A fitted model's guesses.

the orthorhombic Nb2B3(010)/hexagonal MoSe2(0001) interface was studied in ML-r2SCAN+rVV10 (remark: this method failed a lab check), where its interface separation energy equals 1.61 J m⁻². the orthorhombic Ta5B6(010)/cubic MgPd(100) interface was studied in ML-r2SCAN+rVV10 (remark: this method failed a lab check), where its interface separation energy equals 4.16 J m⁻². Within ML-r2SCAN+rVV10, the tetragonal La2O2Te(101)/InSe(0001) [P63/mmc] interface (remark: this method failed a lab check) is found to have an interface separation energy of 0.34 J m⁻². the tetragonal Ta2Ni(101)/hexagonal Ru(0001) interface was studied in ML-r2SCAN+rVV10 (remark: this method failed a lab check), where its interface separation energy equals 5.54 J m⁻². I4/mcm Mo2B(101) on Fm-3m TiN(100) was studied in ML-r2SCAN+rVV10 (remark: this method failed a lab check), where its interface separation energy equals 2.84 J m⁻². Within ML-r2SCAN+rVV10, the rhombohedral Al2O3(0001)/cubic Ni3Ge(111) interface (remark: this method failed a lab check) is found to have an interface separation energy of 1.49 J m⁻². Fd-3m Gd2Ti2O7(100) on I-42d CuInSe2(110), fit 2 was studied in ML-r2SCAN+rVV10 (remark: this method failed a lab check), where its interface separation energy equals 0.83 J m⁻². Within ML-r2SCAN+rVV10, the B1 HoAs(100)/cubic In2O3(110) interface (remark: this method failed a lab check) is found to have an interface separation energy of 1.52 J m⁻².